Estimates, from a fitted model

Columns: ML-estimated a lattice parameter [nm]; ML-estimated melting temperature [K]; ML-estimated bulk modulus [GPa]
Re2Ca [No. 194]: 0.655 2243 180
Tl2TaBr6 [Fm-3m]: 0.980 788 17
Ba0.65Eu0.35Ge3Pt [No. 107]: 0.5094 1330 90
Os4LuSb12 [No. 204]: 0.918 1528 110
Cu3Mg5 [No. 193]: 0.784 890 62
Al7V3Y [No. 167]: 0.722 1720 110
Dy2Ir0.783Rh0.087As2.95 [No. 191]: 0.653 1888 110
Pr2S2Se [No. 164]: 0.4402 1907 70